{"formula": "tetragonal Ba5Sc4Ir4", "sg": "I4/m", "xc": "ML-r²SCAN", "highest plasma frequency [eV]": 2.2}